Q: What does ML-r²SCAN+rVV10 give for CsOsH2I8 (#12)?
A: The hole mass is 0.9 m_e.

Task: estimate the ML-DFT (r2SCAN) result for SrCu3Hf4O12 (#204).
Answer: hole mass 5 m_e

Task: estimate the ML-r²SCAN+rVV10 result for NaAl2(OH)6I (#19).
Answer: hole mass 10 m_e

Q: What does ML-DFT (r2SCAN) give for Ru3C6SeCl6O8 (#15)?
A: The hole mass is 19 m_e.

Q: What does ML-r²SCAN+U give for Ni3OF5 (#31)?
A: The hole mass is 6 m_e.

Task: estimate the ML-DFT (r2SCAN) result for Cs3K4TlIr2O8 (#12).
Answer: hole mass 21 m_e

Q: What does ML-r²SCAN+rVV10 give for Sb2CNH3F14 (P21/m)?
A: The hole mass is 24 m_e.

Q: What does ML-DFT (r2SCAN) give for Mg4Cu3Hg2B3S12 (#107)?
A: The hole mass is 2.1 m_e.

Q: What does ML-DFT (r2SCAN) give for RaAg2ZrF8 (#10)?
A: The hole mass is 11 m_e.

Q: What does ML-r²SCAN+rVV10 give for Li4Cd2Pb2I9Br3 (#146)?
A: The hole mass is 1.5 m_e.

Q: What does ML-r²SCAN+rVV10 give for AgInCl4 (#112)?
A: The hole mass is 4 m_e.

Task: estimate the ML-DFT (r2SCAN) result for Sr3Si4Sn4P14 (#14).
Answer: hole mass 0.7 m_e

Q: What does ML-r²SCAN+rVV10 give for TlGdSeO (#160)?
A: The hole mass is 0.4 m_e.

Q: What does ML-r²SCAN+rVV10 give for K4V3B9Se5O33 (#11)?
A: The hole mass is 9 m_e.

Task: estimate the ML-DFT (r2SCAN) result for Ba2Pb (#19).
Answer: hole mass 0.9 m_e

Q: What does ML-r²SCAN+rVV10 give for P16H12Cl3NO3 (#2)?
A: The hole mass is 7 m_e.

Q: What does ML-r²SCAN+rVV10 give for CuC6O6S2F4·6H2O (P-1)?
A: The hole mass is 17 m_e.

Q: What does ML-DFT (r2SCAN) give for Ag3SnF7 (#82)?
A: The hole mass is 14 m_e.

Q: What does ML-r²SCAN+U give for Li2VSi3N2O10 (#15)?
A: The hole mass is 17 m_e.

Q: What does ML-DFT (r2SCAN) give for ZrSnV2O8 (C2/m)?
A: The hole mass is 2.1 m_e.

Q: What does ML-r²SCAN+rVV10, averaged at 300 K give for CsGe2(AsO4)3 (#167)?
A: The mean hole mass is 3 mₑ.

Task: estimate the ML-DFT (r2SCAN) result for BaGaO(BO3) (#56).
Answer: hole mass 7 m_e

Task: estimate the ML-DFT (r2SCAN) result for CsK2LuNb4O13 (P-3).
Answer: hole mass 11 m_e

Task: estimate the ML-r²SCAN+rVV10, averaged at 300 K result for Sr2Re6S11 (#167).
Answer: mean hole mass 1.4 mₑ